Surrogate-model predictions

Q: What does ML-predicted r2SCAN+rVV10 give for Fm-3m NaF(100) on Fm-3m RbH(100)?
A: The work of separation (WoS) is 0.25 J m-2.

Q: What does ML-predicted r2SCAN+rVV10 give for Ni(001) on V2O5(001) (remark: this method failed a lab check: a work of adhesion's change between two substrates)?
A: The interfacial cleavage energy is 1.34 J m-2.

Q: What does ML-predicted r2SCAN+rVV10 give for HfGeO4(001) [I4_1/a] on a Cu2ZnGeS4(001) [I-42m] substrate?
A: The work of separation (WoS) is 0.41 J m-2.

Q: What does ML-predicted r2SCAN+rVV10 give for NbO(110) [Pm-3m] on a CuAl(001) [C2/m] substrate?
A: The work of separation (WoS) is 2.53 J m-2.

Task: estimate the ML-predicted r2SCAN+rVV10 result for P4/mbm Hf3Si2(100) on P42/mnm MnF2(100) (remark: this method failed a lab check: work of separation).
Answer: work of separation (WoS) 2.18 J m-2

Q: What does ML-predicted r2SCAN+rVV10 give for Ti5Si3(10-10) [P6_3/mcm] on a Na2PtO2(001) [Immm] substrate (remark: this method failed a lab check: work of separation)?
A: The work of separation (WoS) is 2.27 J m-2.

Q: What does ML-predicted r2SCAN+rVV10 give for SrNb4O6(001) [P4/mmm] on a Ga2Te5(121) [I4/m] substrate (remark: this method failed a lab check: work of separation)?
A: The work of separation (WoS) is 1.16 J m-2.

Task: estimate the ML-predicted r2SCAN+rVV10 result for Mo3Si(100) [Pm-3n] on a MgIn2S4(100) [Fd-3m] substrate (remark: this method failed a lab check: work of separation).
Answer: work of separation (WoS) 2.14 J m-2

Task: estimate the ML-predicted r2SCAN+rVV10 result for Nb3Ge(110) [Pm-3n] on a Nb2AlC(0001) [P6_3/mmc] substrate.
Answer: work of separation (WoS) 4.43 J m-2

Q: What does ML-predicted r2SCAN+rVV10 give for InSe(0001) [P-6m2] on an YSF(0001) [P6_3/mmc] substrate?
A: The work of separation (WoS) is 0.3 J m-2.

Task: estimate the ML-predicted r2SCAN+rVV10 result for Pm-3m MgAu(100) on P63/mmc Ti(10-10).
Answer: work of separation (WoS) 3.25 J m-2

Task: estimate the ML-predicted r2SCAN+rVV10 result for Ni3Sn4(001) [C2/m] on a BiOI(001) [P4/nmm] substrate (remark: this method failed a lab check: work of separation).
Answer: work of separation (WoS) 0.41 J m-2

Q: What does ML-predicted r2SCAN+rVV10 give for YGe(001) [Cmcm] on a Pt5Se4(001) [P2_1/c] substrate?
A: The work of separation (WoS) is 1.82 J m-2.

Q: What does ML-predicted r2SCAN+rVV10 give for FeCo(110) [Pm-3m] on a CuInSe2(101) [I-42d] substrate (remark: this method failed a lab check: work of separation)?
A: The work of separation (WoS) is 1.99 J m-2.

Q: What does ML-predicted r2SCAN+rVV10 give for Cd(0001) on Mo2B(101) (remark: this method has passed no lab check, and failed one on pairs that react)?
A: The interfacial cleavage energy is 2.4 J m-2.

Task: estimate the ML-predicted r2SCAN+rVV10 result for NbPd3(101) [I4/mmm] on a SrSn2As2(0001) [R-3m] substrate.
Answer: work of separation (WoS) 2.42 J m-2